All values below are estimates from a machine-learned model of what the named method would give, not calculations or measurements. Some random noise has been added.

Surrogate r2SCAN+rVV10 predicts the work of separation after relaxation for an overlayer of Cu (111) on Ru-ended RuSi (111) with 2.0e14 atoms/cm² of titanium at the buried interface (remark: this method has passed no lab check, and failed one on pairs that react) to be 3.0 J/m2.
Surrogate r2SCAN energy of segregation (dopant at the optimal interface site minus dopant in the semiconductor) for the Li_i defect at the interface between HfIr₃ and Si (001) (remark: an idealized interface): -1.1 eV.
At the surrogate r2SCAN level, the relaxed film-substrate work of separation for K (110) deposited over 10.0 boron atoms per square nanometre on C-ended W₂C (110) (remark: not checked against measurements) is 1.2 J/m2.
Q: What is the surrogate HSE06 association energy (energy cost of separating the pair) for neutral pair from neutral constituents for a defect pair of a Bi-for-As substitution and an Al-for-B substitution in cubic boron arsenide? A: 0.0 eV.
Result for diamond cubic Si (Fd3̄m) containing the Ti_i defect attached to the vacancy-centred B3V cluster, surrogate HSE06 level, interstitial trapping energy (energy before capture minus energy after, neutral charge states throughout): 3.6 eV.
The pair binding energy (neutral defects, energy released on pairing) obtained with surrogate HSE06 for O on N's site next to Sc on Si's site in beta-Si3N4 (P63/m) is 5.6 eV.
